Estimates, from a fitted model

# ML-estimated atomic volume [Å³]; ML-estimated Young modulus [gigapascals]; ML-estimated enthalpy of formation ΔH_f [eV/atom]; ML-estimated bulk modulus [GPa]
Al-Ti-Pd compound Al$_{2.95}$Ti$_{0.05}$Pd$_{2}$ | 15.6 180 -0.80 139
Ce$_{5}$Co$_{4}$Si$_{14}$ (cerium cobalt silicide) | 16.9 180 -0.70 113
Al$_{2}$P$_{3}$H$_{11}$O$_{13}$ | 9.8 46 -1.79 30.3
Mn-Au compound MnAu$_{3}$ | 16.5 100 -0.15 135
Hf$_{0.99}$Ge$_{0.01}$Te$_{5}$ | 33 32 -0.47 25.5
HoBiS (holmium bismuth sulfide) (space group No. 62) | 25 75 -1.49 64
C$_{4}$H$_{4}$SbI$_{2}$ | 19.1 13 0.12 9.1
GeP$_{3}$RuO$_{11}$ | 12.1 90 -2.10 44.5
Ca$_{3}$TiO$_{5}$ (calcium titanium oxide) (space group No. 8) | 13.5 150 -3.36 107
CsO$_{5}$TiV | 15.8 100 -2.78 66
Pt2C2O7N6.75Bi2.25H15 (space group P-1) | 10.6 32 -0.60 26.8
ClSO$_{4}$ | 16.9 17 -0.77 11.3
Mn$_{2}$Hg$_{2}$SeF$_{6}$ | 15.6 56 -1.98 66
V$_{0.95}$Mn$_{0.05}$N$_{2}$ (vanadium manganese nitride) | 10.2 230 -0.60 179
Ga$_{4}$Se$_{5}$O$_{2}$ | 23 53 -1.07 37.7
BaP2H6O9 | 11.1 44 -1.98 34.2
RbVBHP$_{2}$O$_{9}$ | 12.3 80 -2.45 48.3
CoPSe4 | 23 42 -0.28 28.4
CaNi6 | 13.3 170 -0.14 136
TbHSi$_{3}$O$_{6}$ | 13.5 80 -2.87 58
TmGaAg2 | 18.7 78 -0.43 90
BaIN$_{3}$C$_{5}$H$_{5}$O | 13.9 20 -0.40 14.2
Ba0.95Cd0.05H4Cl2O2 | 14.4 32 -1.66 25.7
SrNi$_{4}$As$_{12}$ (strontium nickel arsenide) | 18.1 130 -0.32 99